Estimates from a network trained on simulations for materials that may not exist.

BaGa2Si2O8 [P21/c], P on Si's site; ML-r²SCAN with HSE06 band edges (remark: further charges may be stable); charge-state transition level (0/+1) referenced to the VBM: 5.3 eV
high-BaSi₂O₅, Cl_O center; ML-r²SCAN with HSE06 band edges (remark: further charges may be stable); charge-state transition level (0/+1) referenced to the VBM: 5.0 eV
yttrium gallium garnet (Y₃Ga₅O₁₂), Ge_Ga center; ML-DD-RSH-CAM (remark: further charges may be stable); charge-state transition level (0/+1) referenced to the VBM: 6.5 eV
GaAlSb2 [R3m], Ge on Ga's site; ML-HSE06 hybrid DFT (remark: further charges may be stable); charge-state transition level (0/+1) referenced to the VBM: 1.0 eV
SrSb₂O₆ [P3̄1m], Mo_Sb center; ML-r²SCAN with HSE06 band edges (remark: further charges may be stable); charge-state transition level (0/+1) referenced to the VBM: 3.0 eV
LuTaO4 [C2/c], W on Ta's site; ML-DD-RSH-CAM (remark: further charges may be stable); charge-state transition level (0/+1) referenced to the VBM: 4.2 eV
LaZnPO [P4/nmm], Cl_O center; ML-HSE06 hybrid DFT (remark: further charges may be stable); charge-state transition level (0/+1) referenced to the VBM: 1.5 eV
Ra3MgNb2O9 [P-3m1], Tb on Ra's site; ML-r²SCAN with HSE06 band edges (remark: further charges may be stable; 4f levels left out); charge-state transition level (0/+1) referenced to the VBM: 3.9 eV
CaMg₃(CO₃)₄ [R32], Fe_Mg center; ML-HSE06 hybrid DFT (remark: further charges may be stable); charge-state transition level (0/+1) referenced to the VBM: 2.4 eV
magnesium titanium oxide Mg₂TiO₄ [P1], Zr_Ti center; ML-r²SCAN with HSE06 band edges (remark: further charges may be stable); charge-state transition level (0/+1) referenced to the VBM: 0.9 eV
laurionite-type Ba(OH)I, F_O center; ML-HSE06 hybrid DFT (remark: further charges may be stable); charge-state transition level (0/+1) referenced to the VBM: 3.1 eV
CaGe₄O₉ [C2], N_Ge center; ML-r²SCAN with HSE06 band edges (remark: further charges may be stable); charge-state transition level (0/+1) referenced to the VBM: 2.4 eV
CaRh6V4O20 [P-1], Br on O's site; ML-r²SCAN with HSE06 band edges (remark: further charges may be stable); charge-state transition level (0/+1) referenced to the VBM: 1.5 eV
tin sulfide SnS [Pnma], Sb_Sn center; ML-HSE06 hybrid DFT (remark: further charges may be stable); charge-state transition level (0/+1) referenced to the VBM: 1.2 eV
AgCu₂PSe₄ [I4̄2m], Mg_Cu center; ML-DD-RSH-CAM (remark: further charges may be stable); charge-state transition level (0/+1) referenced to the VBM: 1.5 eV
ordered CdTe₀.₂S₀.₈ [I4̄m2], Hᵢ center; ML-r²SCAN with HSE06 band edges (remark: further charges may be stable); charge-state transition level (0/+1) referenced to the VBM: 1.3 eV
SrGa₂O(BO₃)₂ [R32], C_O center; ML-HSE06 hybrid DFT (remark: further charges may be stable); charge-state transition level (0/+1) referenced to the VBM: 2.7 eV
barium zinc gallium fluoride BaZnGaF₇ [P2₁/c], Al_Zn center; ML-r²SCAN with HSE06 band edges (remark: further charges may be stable); charge-state transition level (0/+1) referenced to the VBM: 6.3 eV
indium arsenide InAs [F4̄3m], Mo_As center; ML-r²SCAN+rVV10 with HSE06 band edges (remark: further charges may be stable); charge-state transition level (0/+1) referenced to the VBM: 0.2 eV
Ca₄LaO(BO₃)₃ [Cm], S_O center; ML-HSE06 hybrid DFT (remark: further charges may be stable); charge-state transition level (0/+1) referenced to the VBM: 1.1 eV
Sr2Sn3O8 [C2/m], Sn on Sr's site; ML-DD-RSH-CAM (remark: further charges may be stable); charge-state transition level (0/+1) referenced to the VBM: 3.4 eV
Cs3Ga2As3 [P21/m], Ca on Ga's site; ML-r²SCAN+rVV10 with HSE06 band edges (remark: further charges may be stable); charge-state transition level (0/+1) referenced to the VBM: 0.2 eV
Ba₅Bi₂OSe [P4/mmm], v_O center; ML-DD-RSH-CAM (remark: further charges may be stable); charge-state transition level (0/+1) referenced to the VBM: 1.1 eV
potassium zinc antimonide K₄ZnSb₂ [R3̄m], v_Zn center; ML-r²SCAN+rVV10 with HSE06 band edges (remark: further charges may be stable); charge-state transition level (0/+1) referenced to the VBM: 0.6 eV
BaBPO₅ [P3₂21], Cl_O center; ML-r²SCAN with HSE06 band edges (remark: further charges may be stable); charge-state transition level (0/+1) referenced to the VBM: 4.5 eV
CdGeN2 [Pna21], Pr on Cd's site; ML-HSE06 hybrid DFT (remark: further charges may be stable; 4f levels left out); charge-state transition level (0/+1) referenced to the VBM: 2.2 eV
CaY2S4 [Pnma], Tm on Ca's site; ML-HSE06 hybrid DFT (remark: further charges may be stable; 4f levels left out); charge-state transition level (0/+1) referenced to the VBM: 2.5 eV
K₂Ag₂GeS₄ [Fddd], F_S center; ML-HSE06 hybrid DFT (remark: further charges may be stable); charge-state transition level (0/+1) referenced to the VBM: 1.6 eV
Al₃O₃N [R3̄m], Si_Al center; ML-r²SCAN with HSE06 band edges (remark: further charges may be stable); charge-state transition level (0/+1) referenced to the VBM: 5.6 eV
MgBe₃Hg₂Ge₆P₁₂ [P1̄], Ge_Mg center; ML-r²SCAN with HSE06 band edges (remark: further charges may be stable); charge-state transition level (0/+1) referenced to the VBM: 1.1 eV
calcium zirconium oxide Ca₂ZrO₄ [Pbam], Pm_Ca center; ML-r²SCAN with HSE06 band edges (remark: further charges may be stable; 4f levels left out); charge-state transition level (0/+1) referenced to the VBM: 5.0 eV
CdSc₄Hf(AsO₄)₆ [Cm], v_O center; ML-r²SCAN with HSE06 band edges (remark: further charges may be stable); charge-state transition level (0/+1) referenced to the VBM: 2.0 eV